Neural-network predictions for known or invented materials

CoO8P2Zr (#26) / ML-r²SCAN+U / effective mass (holes): 13.7 m0
C10H8BCl2N2 (#2) / ML-r²SCAN+rVV10 / effective mass (holes): 5.3 m0
Ba7H5C2N4Cl5 (C2/m) / ML-r2SCAN meta-GGA / effective mass (holes): 9.8 m0
YCuMgSe3 (Cmcm) / ML-r2SCAN meta-GGA / effective mass (holes): 0.81 m0
La2Li2O2SeTe (#99) / ML-r2SCAN meta-GGA / effective mass (holes): 0.70 m0
O9Se3Tl2 (#14) / ML-r²SCAN+rVV10 / effective mass (holes): 7.3 m0
CsPdPoO6 (P-1) / ML-r2SCAN meta-GGA / effective mass (holes): 7.6 m0
Al2BaGe2O8 (#15) / ML-r2SCAN meta-GGA / effective mass (holes): 15.4 m0
Pr2Mg2Sn4O13 (P21) / ML-r2SCAN meta-GGA / effective mass (holes): 7.0 m0
Cs3Li3PaPuSe7 (#12) / ML-r²SCAN+rVV10 / effective mass (holes): 7.8 m0
AsRbSr (#129) / ML-r²SCAN+rVV10 / effective mass (holes): 2.21 m0
F8La2Ra (#12) / ML-r2SCAN meta-GGA / effective mass (holes): 5.7 m0
MoO6RbV (#62) / ML-r2SCAN meta-GGA / effective mass (holes): 6.2 m0
H6Na2Ni (#225) / ML-r2SCAN meta-GGA / effective mass (holes): 1.82 m0
In3K6Rb9Sc2Se15 (#194) / ML-r²SCAN+rVV10 / effective mass (holes): 4.5 m0
NaAlSn2F8 (P21/m) / ML-r2SCAN meta-GGA / effective mass (holes): 2.87 m0